# Output of a DFT surrogate for known or invented materials (not calculations)

According to ML-r2SCAN, amorphous SiO2/HfO2 with an oxide layer of 50% Eu and 50% Po, at 10.9×10¹⁴ cations/cm² (remark: a learned potential made the glass; this method failed a lab check; the HfO2 is largely crystalline) has a V_th shift of -0.78 V.
According to ML-HSE06, N(Se) in triclinic PSScSe3 (space group P-1, triclinic) (remark: further charges may be stable) has a charge-state transition level (0/+1) referenced to the VBM of 0.3 eV.
At the ML-r2SCAN level, amorphous Cu50Y32Co18 (remark: a learned potential made the glass) shows a formation energy of -0.1 eV atom⁻¹.
According to ML-r2SCAN, Mg4Al6O12Se (space group P3m1) has a formation energy per atom of -3.1 eV atom⁻¹.
At the ML-r2SCAN level, InGaAs2(001) covered by TiTe shows an interfacial energy γ of 0.0 J m-2.
At the ML-r²SCAN+rVV10 level, Be4Se3O (space group R3m) shows a formation energy per atom of -1.3 eV atom⁻¹.
According to ML-r2SCAN, triclinic AsLa2LiO6 (space group P-1, triclinic) has a formation energy per atom of -2.8 eV atom⁻¹.
According to ML-r2SCAN, orthorhombic N2OSi2 (space group Pbcn, orthorhombic) (evaluated at temperature T = 300 K) has an isotope-pure lattice thermal conductivity (LTC) of 74 W/(m K).
At the ML-r2SCAN level, the (10-11) surface of La9Co2Sn3 (space group P-3m1) shows an E_surf of 0.8 J m-2.
According to ML-r2SCAN, monoclinic F2O5Rb12 (space group C2/m, monoclinic) has a bulk elastic modulus of 20 GPa.
According to ML-HSEsol, tetragonal CdInLiP2 (space group P-4m2, tetragonal) (remark: without LO-TO splitting) has a highest-frequency Γ mode without LO–TO splitting of 377 cm⁻¹.
At the ML-r²SCAN+rVV10 level, an orthorhombic Cd3Se2Te(010) slab (space group Imm2, orthorhombic) shows an ionization potential (IP) of 5.8 eV.
According to ML-r²SCAN+rVV10, monoclinic Cs3CuI4Se6Te2 (space group P2_1/c, monoclinic) has a κ_L (avg., isotopically pure, 300 K, r2SCAN-BTE) of 0.31 W/(m K).
At the ML-r2SCAN level, MoLa/a-HfO2 (remark: a learned potential made the glass) shows an unrelaxed work of adhesion of 2.8 J m-2.
At the ML-r2SCAN level, Ba5Sr2La3Pt15 (space group P2) shows an ω_p of 2.3 eV.
According to ML-HSE06 + spin-orbit coupling, the Zn0.6875Cd0.3125Se/In0.0625Al0.1875Ga0.75As0.75P0.25 heterojunction, coherently strained to (001)-oriented GaP (remark: this method failed a lab check) has a VBM of the first layer relative to the second layer of -0.6 eV.
According to ML-DD-RSH-CAM, Vac(N) in monoclinic C8H4N4S2 (space group P2_1/c, monoclinic) (remark: further charges may be stable) has a charge-state transition level (0/+1) referenced to the VBM of 0.6 eV.
According to ML-r2SCAN, SiGe(110) covered by Hf2Ni has an interfacial energy γ of 0.0 J m-2.
According to ML-r²SCAN+U, a tetragonal CoO4Os(112) slab (space group I4_1md, tetragonal) has an ionization potential (IP) of 6.3 eV.
According to ML-r2SCAN, O in the Ta matrix (T = 600 K) has a Gibbs energy of GB segregation of -1.4 eV.
According to ML-r2SCAN, a rhombohedral La9N2Ni4Y3(11-20) slab (space group R3m, rhombohedral) has an E_surf of 0.8 J m-2.
At the ML-r²SCAN+rVV10 level, dilute B(C) in hexagonal C (space group P6_3/mmc, hexagonal) shows a solution energy relative to the elemental solute of 1.0 eV.
According to ML-HSE06, Pd(O) in tetragonal ordered Sr0.5Ca0.5O (space group I4_1/amd, tetragonal) (remark: further charges may be stable) has a charge-state transition level (0/+1) referenced to the VBM of 2.2 eV.
At the ML-r²SCANh level, MgBe8P6 (space group P2/c) (remark: without LO-TO splitting) shows a highest-frequency Γ mode without LO–TO splitting of 629 cm⁻¹.
According to ML-r2SCAN, the (012) surface of Ba2CuGe3 (space group Fmmm) has a work function of 3.0 eV.
At the ML-r²SCAN+rVV10 level, FeCo(110) grown on Ca2Si(011) (remark: this method failed a lab check) shows a W_sep of 2.1 J m-2.
At the ML-r2SCAN level, a trigonal Nb2V(11-20) slab (space group P-3m1, trigonal) shows an E_surf of 2.3 J m-2.
According to ML-r²SCAN+rVV10, amorphous Ta64B28Ba8 oxide (remark: a learned potential made the glass) has a Young's modulus of elasticity of 74 GPa.
At the ML-r2SCAN level, the (11-20) surface of CaZr6C2 (space group P-3m1) shows a work function of 3.2 eV.
According to an ML model of a dielectric-dependent hybrid + spin-orbit coupling, the Ca0.5Pb0.5SnO3/LaAl0.75Sc0.25O3 heterojunction, coherently strained to (001)-oriented AgTaO3 (remark: this method failed a lab check) has a CBM of the second layer relative to the first layer of 1.8 eV.
According to ML-r2SCAN, a rhombohedral MgTe3Zr2(11-20) slab (space group R3m, rhombohedral) has a work function of 3.7 eV.
According to ML-DD-RSH-CAM, Ag on Mg's site in Mg3Sb2 (space group P-3m1) (remark: further charges may be stable) has a charge-state transition level (-1/0) referenced to the VBM of 0.0 eV.